Estimates, from a fitted model

# ML-estimated electrical resistivity [microhm-centimetres]; ML-estimated shear modulus G [GPa]; ML-estimated thermal conductivity κ [W/(m K)]; ML-estimated volume modulus [GPa]
Tl3Cu2Ag2Ru6S8 | 234 29.4 1.51 89
CoGe2 | 24.1 68 33.5 143
TiGaP | 67 71 15.8 113
Zr0.1Hf0.9C | 36.6 190 31.7 240
Ti4N | 56 86 22.0 155
Gd3In0.9Sn0.1Sr0.934N0.025 | 221 21.0 0.86 36.3
Ti2S2H | 117 62 5.9 97
Ca3Pd4Ge13 | 48.1 26.3 17.0 83
GeP2 (space group I4/mmm) | 44.7 39.6 22.5 55
MnRhO2 | 16.3 59 53 164
Sr3Na5N | 19.5 5.0 38.9 12.9
RbCu2S2 (space group I4/mmm) | 113 17.9 4.17 43.1
Ho3InC | 90 69 2.64 90
Ti3Ge | 95 62 12.5 119
LuCo2B2N | 56 105 19.2 229
PrSi4Sb12 | 122 25.9 4.04 51
V2SiGa | 45.8 87 24.5 145
Ir2In8S | 231 36.3 2.39 80
ErRb2Si2 | 77 13.8 4.02 25.6
CePd3Si (space group P4mm) | 84 41.5 7.9 105
BaEr2Ni2P4 | 83 52 10.9 87
NbAgTe2 | 169 26.1 2.39 60
Zr4Zn2O | 113 65 6.1 133
CrCoB3 (space group Cmcm) | 66 170 24.3 248